Mg2Ti3Ni4B4Sb2 (Pm, #6) by ML-DFT-r2SCAN → modulus of elasticity in tension 194 GPa
Y3AlO6 (Cmc21, #36), Va_O, at the defect's most favorable μ limit by ML-r2SCAN with HSE06 band edges (remark: further charges may be stable) → energy of formation for net charge +2 with the electron chemical potential at the VBM -6.49 eV
CaZrN2 (I41/amd, #141) by ML-DFT-r2SCAN → hole effective mass mh* in the (001) plane 0.47 m0
LaZrCo (P4/nmm, #129) by ML-DFT-r2SCAN → ε2^inter(3 eV) 19.2
W3Cr3O (Fd-3m, #227) by ML-DFT-r2SCAN → mean sound speed 3.42 km s⁻¹
K3RbH4 (Pnna) by ML-r2SCAN+rVV10 → vibrational contribution to the free energy at 1000 K -293 meV/atom
Cs2V3CuF12 (R-3m) by ML-r2SCAN+U → spin polarization at the Fermi level 100 %
Y2GeTe4 (C2/m, #12), (101) facet by ML-r2SCAN+rVV10 → mean of the two principal surface stresses (tension positive) 0.33 N/m
Nb4Mn3 (P6/mmm, #191) by ML-DFT-r2SCAN → d(log moment)/d(log volume) 2.26
CsHgF3 (Pm-3m, #221) by ML-DFT-r2SCAN → vibrational contribution to the free energy at 298 K -48 meV/atom
CaLaO(BO3) (Ccc2) by ML-r2SCAN shifted to the HSE06 gap → static index of refraction (electronic only) 1.79
Rb2UHfN4 (C2/m, #12) by ML-DFT-r2SCAN → me* (DOS) 5.9 m0